We used a machine-learned model to estimate what the named method would give for every value below; these are not calculations or measurements. Some random noise has been added.

The estimated HSE06 functional places the binding energy (positive if they attract) (between neutral defects) for platinum incorporated on the nitrogen sublattice neighboring arsenic incorporated on the nitrogen sublattice in sinoite (disilicon dinitride oxide) at about 0.36 eV.
The estimated HSE06 data give the pairing energy (neutral pair from neutral constituents, positive means attraction) for the In-Zr pair (In_Ge–Zr_i) in α-germanium as about 1.26 eV.
For an interface between Yb3Ge5 and Si (111) containing the Co interstitial (remark: an idealized interface), the segregation energy (final minus initial energy as the dopant leaves the semiconductor interior for the best interface site) expected from estimated r²SCAN is about -0.43 eV.
Evaluating the association energy for neutral pair from neutral constituents (energy released on pairing) for the C-F pair (CO–FO) in anatase TiO$_{2}$ (I4$_{1}$/amd, No. 141) with estimated HSE06 gives about 2.6 eV.
Estimated r²SCAN segregation energy per dopant atom for interstitial Zn at the plane of contact between PdSi and Ge (001) (remark: an idealized interface): -2.2 eV.
